Surrogate-model predictions

Vacancy-mediated Al_Zr (V_Zr partner), q = -5 in ZrO2 (tetragonal) was studied in ML-predicted r2SCAN, where its migration energy equals 2.57 eV.
Within estimated r2SCAN, substitutional Cu on the Si sublattice diffusing with a Si vacancy in CoSi2 (Fm-3m) (fluorite-type) is found to have an energy barrier for diffusion (excluding formation) of 1.71 eV.
W on N moving with a neighbouring V_N in WC-type TaN was studied in ML-estimated r2SCAN, where its hopping barrier for long-range diffusion equals 4.89 eV.
The +4 state of the W interstitial in ZnTe (zinc-blende) was studied in ML-estimated r2SCAN, where its rate-limiting migration barrier equals 1.48 eV.
Within ML-r2SCAN, Re migration by the interstitial mechanism in AlAs (F-43m) (zinc-blende, charge +3) is found to have a rate-limiting migration barrier of 1.54 eV.
Sn(Si) diffusing via V(Si) with charge -1 in 4H-SiC was studied in ML-r2SCAN, where its energy barrier for diffusion (excluding formation) equals 3.73 eV.
Within estimated r2SCAN, tungsten migration by the interstitial mechanism in CdTe (F-43m) (zinc-blende, charge +1) is found to have an activation energy for migration of 0.87 eV.
Within estimated HSE06, Se_N bound to a nearest-neighbour N vacancy [+2] in bulk hexagonal BN is found to have a migration energy of 5.5 eV.
Within ML-predicted HSE06, migration of interstitial Cr in Si2N2O (Cmc21) (orthorhombic, charge +3) is found to have a migration barrier of 0.8 eV.
Interstitial As atoms in the +1 charge state in WS2 (P63/mmc) (bulk 2H) was studied in ML-predicted HSE06, where its activation energy for migration equals 0.78 eV.
Within ML-estimated r2SCAN, interstitial Sc with charge +3 in SiO2 (α-quartz) is found to have a migration barrier of 0.41 eV.
Within estimated r2SCAN, interstitial B diffusion in Y2O3 (Ia-3) (bixbyite, charge -1) is found to have an activation energy for migration of 1.75 eV.
The -6 state of Be on Ge moving with a neighbouring V_Ge in GeO2 (rutile) was studied in ML-estimated r2SCAN, where its migration barrier equals 2.26 eV.
Ti substituting Zn and migrating via a Zn vacancy in charge state -2 in zinc-blende ZnSe was studied in estimated r2SCAN, where its energy barrier for diffusion (excluding formation) equals 1.53 eV.
C substituting O and migrating via a O vacancy in the +2 charge state in Al2O3 (R-3c) (corundum) was studied in ML-r2SCAN, where its migration barrier equals 2.65 eV.
The +1 state of vacancy-mediated Br_F (V_F partner) in CaF2 (Fm-3m) (fluorite-type) was studied in surrogate r2SCAN, where its long-range migration barrier equals 2.31 eV.
Within estimated r2SCAN, Ta_i^+2 in YOF (rhombohedral) is found to have a migration energy of 1.73 eV.
Within ML-predicted HSE06, Pd on interstitial sites, q = +3 in TiO2 (I41/amd) (anatase) is found to have a hopping barrier for long-range diffusion of 1.28 eV.
Within ML-r2SCAN, Hf_C–V_C pair in TaC (rock-salt) is found to have a kinetic barrier to long-range diffusion of 4.18 eV.
The -2 state of As_Si + V_Si complex in Si (diamond-cubic) was studied in ML-predicted r2SCAN, where its hopping barrier for long-range diffusion equals 1.08 eV.
The -2 state of Ge_Mg bound to a nearest-neighbour Mg vacancy in MgO (rock-salt) was studied in ML-r2SCAN, where its hopping barrier for long-range diffusion equals 2.21 eV.